glassy 38La2O3–45SiO2–17.1Al2O3 (mol%) was studied in ML-DFT-HSE06 (remark: a learned potential made the glass), where its predicted electronic gap counting tail states equals 5.52 eV. Within ML-DFT-r2SCAN, glassy 89.5SiO2–10.5Sc2O3 (mol%) (remark: a learned potential made the glass) is found to have a predicted electronic gap counting tail states of 4.50 eV. Within ML-DFT-HSE06, glassy 86Ga2O3–14Y2O3 (mol%) (remark: a learned potential made the glass) is found to have a predicted electronic gap counting tail states of 4.26 eV. Within ML-DFT-r2SCAN, glassy 78.3SiO2–15.9MgO–5.8Sc2O3 (mol%) (remark: a learned potential made the glass) is found to have a predicted electronic gap counting tail states of 4.39 eV. glassy Ge28As23Te37Se12 was studied in ML-r2SCAN+D3 (remark: a learned potential made the glass), where its predicted energy gap excluding band tails equals 1.08 eV. Within ML-DFT-r2SCAN, glassy Si0.55Ca0.25Al0.2O1.139N0.34 (remark: a learned potential made the glass) is found to have a predicted electronic gap counting tail states of 3.60 eV. Within ML-DFT-r2SCAN, amorphous La50Al34Si10Ti6 oxide (remark: a learned potential made the glass) is found to have a predicted electronic gap counting tail states of 3.91 eV. Within ML-r2SCAN+D3, glassy Ge15Si8Te57Se20 (remark: a learned potential made the glass) is found to have a predicted energy gap excluding band tails of 1.13 eV. glassy Ge18As16Se43Te23 was studied in ML-DFT-HSE06 (remark: a learned potential made the glass), where its predicted energy gap excluding band tails equals 1.86 eV. amorphous Ge57Ga4Te39 was studied in ML-DFT-HSE06 (remark: a learned potential made the glass), where its predicted energy gap excluding band tails equals 1.31 eV. Within ML-r2SCAN+D3, glassy Si18As6Se76 (remark: a learned potential made the glass) is found to have a predicted energy gap excluding band tails of 1.93 eV. amorphous Si80Y12Ta8 oxide was studied in ML-DFT-r2SCAN (remark: a learned potential made the glass), where its predicted electronic gap counting tail states equals 4.39 eV.